Machine-learning estimates, not calculations

1. alpha-Al2O3 (R-3c), complex of C on the Al site and Cd at an Al site: ML-estimated HSE06 energy released by the reaction C_Al(-1) + Cd_Al(-1) → C_Al–Cd_Al(-2) 0.17 eV
2. bulk 2H-WS2, Br on S's site next to interstitial H: estimated HSE06 (remark: shallow levels aren't counted) transition level above valence band (+2/0) 0.46 eV